# Learned estimates of DFT results for possibly hypothetical materials (not calculations)

compound  symmetry  theory  ionisation energy [eV]
BaMgTe2(131) surface  Fdd2  ML-r2SCAN+rVV10  4.9
SrCaFeNbO6(001) surface  P21  ML-r2SCAN  4.4